## Bi₂TeO₅ (P2₁/c)
ML-r²SCAN+D4 results
compression modulus: 38 GPa

## monolayer PtSe2 on CuZn(110)
ML-r²SCAN+rVV10 results
work of separation without relaxation: 0.9 J/m^2

## TiHfP₂ (Pmc2₁)
ML-r2SCAN meta-GGA results
formation energy from the elements: -1.3 eV atom⁻¹

## Sb₃Al on top of a-ZrO₂
ML-r2SCAN meta-GGA results
remark: a learned potential made the glass
ideal work of separation with unrelaxed surfaces: 1.4 J/m^2